Estimates for ideal, clean interfaces

formula  functional  remark  W_sep [J/m2]
MnPt(110) [P4/mmm]/Zr5Ge3(10-10) [P6_3/mcm]  ML-predicted r2SCAN+rVV10  -  3.68
Pd2Si(10-10) [P-62m]/In2Si2O7(010) [C2/m]  ML-predicted r2SCAN+rVV10  this method failed a lab check: work of separation  2.01
Sb2S3(101) [Pnma]/SiS2(010) [Ibam]  ML-predicted r2SCAN+rVV10  -  0.15
Co2MnSi(110) [Fm-3m]/LaRhO3(001) [Pnma]  ML-predicted r2SCAN+rVV10  this method failed a lab check: work of separation  2.81
CuS(0001) [P6_3/mmc]/PbCl2(001) [Pnma]  ML-predicted r2SCAN+rVV10  this method failed a lab check: work of separation  0.43
Ir(100) [Fm-3m]/TiAl3(101) [I4/mmm]  ML-predicted r2SCAN+rVV10  -  5.23
Al3Sc(111)–Na2O(111) interface  ML-predicted r2SCAN+rVV10  this method failed a lab check: a work of adhesion's change between two substrates  0.45
MgSe2(100) [Pa-3]/SnF4(001) [I4/mmm]  ML-predicted r2SCAN+rVV10  -  0.22
Pb(001)–Li3PO4(010) interface  ML-predicted r2SCAN+rVV10  this method failed a lab check: a work of adhesion's change between two substrates  0.32
Sn(110) [I4_1/amd]/TmNiSb(110) [F-43m]  ML-predicted r2SCAN+rVV10  this method failed a lab check: work of separation  1.8
Fddd TiSi2(010) on P-62m CaAgP(10-10)  ML-predicted r2SCAN+rVV10  this method failed a lab check: work of separation  2.03
SrMg(110) [Pm-3m]/ZrTe(10-10) [P-6m2]  ML-predicted r2SCAN+rVV10  -  1.09
SrBi2Ta2O9(100) [Cmc2_1]/K3OI(100) [Pm-3m]  ML-predicted r2SCAN+rVV10  -  1.95
Hf3Te2(001) [I4/mmm]/GeTe(100) [Fm-3m]  ML-predicted r2SCAN+rVV10  this method failed a lab check: work of separation  0.3
TaAs2(20-1) [C2/m]/Ni(100) [Fm-3m]  ML-predicted r2SCAN+rVV10  -  3.23
Ca(111) [Fm-3m]/YGe(111) [Cmcm]  ML-predicted r2SCAN+rVV10  -  1.42
F-43m CdS(100) on Pm-3m CsPbCl3(100)  ML-predicted r2SCAN+rVV10  -  0.73
LiO(11-20) [P6_3/mmc]/CuPN2(101) [I-42d]  ML-predicted r2SCAN+rVV10  -  1.41
CaMg2As2(10-11) [P-3m1]/PbTiO3(100) [P4mm]  ML-predicted r2SCAN+rVV10  -  1.37
Cs2P3(100) [Fmmm]/Rh2O3(001) [Pbcn]  ML-predicted r2SCAN+rVV10  -  1.07
TiSi(110) [Pnma]/Rb2TeCl6(110) [Fm-3m]  ML-predicted r2SCAN+rVV10  this method failed a lab check: work of separation  1.08
Th(110) [Fm-3m]/LaPb3(110) [Pm-3m]  ML-predicted r2SCAN+rVV10  -  2.43
MgTe(10-10) [P6_3mc]/TeO2(101) [P4_12_12]  ML-predicted r2SCAN+rVV10  -  0.57
LaH2(111) [Fm-3m]/Ba2Nb5O9(001) [P4/mmm]  ML-predicted r2SCAN+rVV10  -  1.36
Mo3Si(111) [Pm-3n]/KNdS2(0001) [R-3m]  ML-predicted r2SCAN+rVV10  this method failed a lab check: work of separation  0.61
MoTe2(001) [P2_1/m]/BaO2(110) [I4/mmm]  ML-predicted r2SCAN+rVV10  this method failed a lab check: work of separation  0.38
Cmcm BaPd(010) on F-43m AlSb(110)  ML-predicted r2SCAN+rVV10  this method failed a lab check: work of separation  1.01
CuAu(110) [P4/mmm]/CaCN2(01-12) [R-3m]  ML-predicted r2SCAN+rVV10  this method failed a lab check: work of separation  0.77
Ag(111)–PdSi(111) interface  ML-predicted r2SCAN+rVV10  this method has passed no lab check, and failed one on pairs that react  2.06
HoTe(100) [Fm-3m]/BaAg5(10-10) [P6/mmm]  ML-predicted r2SCAN+rVV10  -  1.21
Pt(111)–Ta-terminated Ta2N(10−11) interface  ML-predicted r2SCAN+rVV10  this method has passed no lab check, and failed one on pairs that react  5.74
Pd(111) on TiAl-ended Ti3AlN(001) (antiperovskite structure)  ML-predicted r2SCAN+rVV10  this method has passed no lab check, and failed one on pairs that react  4.57